{"compound": "monoclinic SnGeSiS6", "space_group": "P2_1/c, monoclinic", "system": "V(Si)", "method": "ML-HSE", "remark": "further charges may be stable", "E(0/1−) - E_VBM [eV]": 2.08}
{"compound": "hafnium (0001)/ditungsten carbide (101), fit 2", "method": "ML-r2SCAN+rVV10", "remark": "this method failed a lab check", "work of separation [J m⁻²]": 5.19}
{"compound": "monoclinic MgZn4GaAsC3N10", "space_group": "Pc, monoclinic", "system": "(010) slab", "method": "ML-r²SCAN", "surface energy [J m⁻²]": 0.71}
{"compound": "largely disordered Ta3Lu/alumina, with 7 interfacial O atoms per nm²", "method": "ML-r²SCAN", "remark": "a learned potential made the glass; this method failed a lab check", "metal gate effective work function [eV]": 3.41}
{"compound": "tetragonal La2RuIn8", "space_group": "P4/mmm, tetragonal", "system": "(001) slab", "method": "ML-r²SCAN", "WF [eV]": 3.65}
{"compound": "BeHgSn2As4", "space_group": "I-4", "system": "Hg vacancy", "method": "ML-r2SCAN with HSE06 band edges", "remark": "further charges may be stable", "E(1+/0) - E_VBM [eV]": 0.07}
{"compound": "orthorhombic TiGe7O16", "space_group": "Immm, orthorhombic", "method": "ML-HSE", "estimated energy band gap [eV]": 3.83}
{"compound": "monoclinic K2NaZnB5O10", "space_group": "C2/c, monoclinic", "method": "ML-r²SCAN", "remark": "without LO-TO splitting", "ω_max(Γ) [cm-1]": 1504}